# A fitted model's guesses for possibly hypothetical materials

When a (101) slab of orthorhombic Sr₃Mo₈W₁₆O₃₆ (Pnma) is calculated with ML-r²SCAN, the surface energy γ is 1.5 J/m².